Surrogate-model predictions

We ran ML-estimated HSE on a pair made of Y incorporated on the Ge sublattice and C incorporated on the O sublattice (YGe–CO) in rutile GeO2 [P42/mnm] and found that its E_bind (neutral pair from neutral constituents, positive if bound) is 1.92 eV.
When a pair made of a Si vacancy defect and Te incorporated on the C sublattice (VSi–TeC) in 4H-SiC is calculated with surrogate HSE (remark: shallow levels aren't counted), the acceptor ionization energy (0/−1) is 2.06 eV.
We ran ML-estimated HSE on a pair made of a Li interstitial defect and C incorporated on the Zn sublattice (Li_i–C_Zn) in ZnO and found that its E_bind (neutral pair from neutral constituents, positive if bound) is 0.87 eV.
When interstitial Nb diffusion in ZnTe (charge state +3) is calculated with ML-predicted r²SCAN, the migration barrier is 1.41 eV.
When a pair made of a Cl interstitial defect and Ni at a substitutional site (Cl_i–Ni_Si) in Si is calculated with surrogate HSE, the E_bind ((Ni_Si-Cl_i)^{+1} formed from Ni_Si^{0} + Cl_i^{+1}, positive if bound) is 1.05 eV.
We ran surrogate HSE on a pair made of Mg at a substitutional site and In at a substitutional site (MgGe–InGe) in Ge and found that its E_bind ((In_Ge-Mg_Ge)^{0} formed from In_Ge^{-1} + Mg_Ge^{-2} + 3 h⁺, positive if bound) is 0.11 eV.
When a pair made of a F interstitial defect and Sb incorporated on the Ga sublattice (F_i–Sb_Ga) in GaN is calculated with estimated HSE, the E_bind (E_F at the VBM, positive if bound) is -0.4 eV.
When a pair made of an O vacancy defect and an Al antisite on the O site (VO–AlO) in α-Al2O3 is calculated with ML-HSE, the E_bind ((Al_O-v_O)^{+4} formed from Al_O^{+3} + v_O^{+1}, positive if bound) is 0.16 eV.
We ran estimated HSE on a pair made of a F interstitial defect and Cu incorporated on the Hf sublattice (F_i–Cu_Hf) in monoclinic HfO2 (remark: shallow levels aren't counted) and found that its transition level ε(0/−1) measured down from the CBM is 4.72 eV.
When the Nb–vacancy pair moving on the C sublattice in rock-salt TiC is calculated with surrogate r²SCAN, the migration barrier is 4.84 eV.
We ran ML-predicted HSE on a pair made of a Li interstitial defect and a C interstitial defect (Li_i–C_i) in CdTe and found that its E_bind ((C_i-Li_i)^{+3} formed from C_i^{+2} + Li_i^{+1}, positive if bound) is -0.44 eV.
We ran surrogate r²SCAN on the Sc–vacancy pair moving on the N sublattice in TiN and found that its migration barrier is 3.79 eV.
We ran ML-HSE on Sc migration by the interstitial mechanism in AlN [P63mc] (wurtzite, charge +1) and found that its migration barrier is 1.81 eV.
When a pair made of a Cu interstitial defect and a Cr interstitial defect (Cu_i–Cr_i) in bixbyite In2O3 [Ia-3] is calculated with surrogate HSE, the E_bind ((Cr_i-Cu_i)^{+1} formed from Cr_i^{0} + Cu_i^{+1}, positive if bound) is 0.56 eV.
When a pair made of Ga incorporated on the Hf sublattice and B incorporated on the Zr sublattice (GaHf–BZr) in ordered Hf0.5Zr0.5O2 [Pc] (ordered alloy phase) is calculated with ML-estimated HSE, the E_bind (E_F at midgap, positive if bound) is 0.29 eV.
We ran ML-HSE on a pair made of N incorporated on the As sublattice and Li incorporated on the Al sublattice (NAs–LiAl) in AlAs (remark: shallow levels aren't counted) and found that its acceptor ionization energy (0/−1) is 0.31 eV.
We ran ML-estimated HSE on a pair made of In incorporated on the Ga sublattice and In incorporated on the Ga sublattice (InGa–InGa) in GaP and found that its E_bind (E_F at the VBM, positive if bound) is 0 eV.
We ran ML-r²SCAN on Co migration by the interstitial mechanism in LaAlO3 [R-3c] (rhombohedral, charge +2) and found that its migration barrier is 2.32 eV.
When a pair made of Ta incorporated on the Zr sublattice and Ag incorporated on the Zr sublattice (TaZr–AgZr) in monoclinic ZrO2 [P21/c] is calculated with ML-predicted HSE, the E_bind ((Ag_Zr-Ta_Zr)^{+2} formed from Ag_Zr^{+1} + Ta_Zr^{+1}, positive if bound) is -0.02 eV.
When Lu on Si's site next to interstitial O in β-Si3N4 [P63/m] is calculated with surrogate HSE, the E_bind ((Lu_Si-O_i)^{+1} formed from Lu_Si^{+1} + O_i^{0}, positive if bound) is 1.37 eV.
When a pair made of Si incorporated on the Y sublattice and P incorporated on the Y sublattice (SiY–PY) in C-type Y2O3 is calculated with ML-predicted HSE, the E_bind (neutral pair from neutral constituents, positive if bound) is 1.44 eV.
We ran ML-estimated HSE on the Ni–vacancy pair moving on the La sublattice in hexagonal La2O3 (charge state -4) and found that its migration barrier is 1.55 eV.
We ran estimated HSE on a pair made of Sc incorporated on the Ca sublattice and O incorporated on the F sublattice (ScCa–OF) in α-CaF2 and found that its E_bind (neutral pair from neutral constituents, positive if bound) is 5.16 eV.
We ran ML-HSE on a pair made of a Cu interstitial defect and Y incorporated on the Zn sublattice (Cu_i–Y_Zn) in sphalerite (ZnS) and found that its E_bind ((Y_Zn-Cu_i)^{0} formed from Y_Zn^{+1} + Cu_i^{-1}, positive if bound) is 1.01 eV.